Estimates, from a fitted model

For each compound: ML-estimated energy gap [electron-volts]; ML-estimated Debye temperature [K]
Si0.0756P0.0084Ge0.891Sn0.025 is 0.68 350
Ge0.6Si0.4O2 is 6.3 440
Cs0.7Rb0.3SnI3 is 1.4 110
tetragonal LaSF0.9As0.1 (space group P4/nmm, no. 129) is 2.4 340
As1 Na8 Se6 is 2.0 220
KBiP2Se0.05S5.95 is 2.3 210
F3 Gd3 Mo1 O6 is 3.4 360
K3PrI6 is 3.6 110
Zn5Au3O9F is 2.2 300
S4 Ta1 Te1 is 1.0 210
Ca1 Cd1 Ge2 O6 is 4.3 420
Cs0.9Tl0.1Cu2Br3 is 3.5 130
hexagonal Zn2Mo3O7.2S0.8 (space group P6_3mc, no. 186) is 1.8 460
Al1.99Ga0.01O3 is 8.8 1000
Ho1 O8 Tm1 V2 is 3.6 420
Cs1 Er5 S11 Ti2 is 0.69 260